Estimates for ideal, clean interfaces

Fmmm Rb2P3(001) on I-42d AgInTe2(001); estimated r2SCAN+rVV10; work of separation: 0.64 J/m²
P63/mmc Na3P(10-10) on R-3m LiCoO2(0001); estimated r2SCAN+rVV10; work of separation: 0.93 J/m²
tetragonal TiAl<sub>3</sub>(101)/cubic GaSb(110) interface; estimated r2SCAN+rVV10 (remark: this method failed a lab check: work of separation); work of separation: 2.01 J/m²
cubic BaSnO<sub>3</sub>(110)/orthorhombic Pb<sub>2</sub>OClF(010) interface; estimated r2SCAN+rVV10; work of separation: 0.96 J/m²
Fm-3m Rh(111) on Pnma BaCl2(001); estimated r2SCAN+rVV10 (remark: this method failed a lab check: work of separation); work of separation: 0.71 J/m²
hexagonal Be(10-11)/tetragonal Ga<sub>2</sub>AsP(112) [zincblende (110)] interface; estimated r2SCAN+rVV10 (remark: this method failed a lab check: work of separation); work of separation: 1.41 J/m²
L12 CuAu<sub>3</sub>(110)/cubic ZnSe(110) interface; estimated r2SCAN+rVV10 (remark: this method failed a lab check: work of separation); work of separation: 1.14 J/m²
Ni(001) on CaWO4(112) (scheelite structure); estimated r2SCAN+rVV10 (remark: this method failed a lab check: a work of adhesion's change between two substrates); work of separation: 1.11 J/m²